Output of a DFT surrogate for materials that may not exist

With ML-r2SCAN meta-GGA, we obtain for crystalline Mo₃Be on a-HfO₂, with 7 O/nm² at the interface (remark: a learned potential made the glass; this method failed a lab check) an effective work function of 4.46 eV.